Rough figures, taken from calculations and perturbed at random

diamond cubic elemental silicon, In-Pt pair (In_Si–Pt_Si); approximate HSE; binding energy of the complex (In_Si^- + Pt_Si^0 -> (In_Si–Pt_Si)^-, > 0 is attractive) 0.7 eV
beta-Ga2O3 (C2/m), N on O's site next to Si on Ga's site; approximate HSE; binding energy of the complex (N_O^+ + Si_Ga^+ -> (N_O–Si_Ga)^2+, > 0 is attractive) -0.72 eV